## bilayer HfSiTe4
ML-r2SCAN+rVV10 results
remark: this method failed a lab check
work of separation W_sep: 0.336 J/m^2

## Si2HO3F [P21]
ML-r2SCAN results
conduction-band effective mass: 0.63 m₀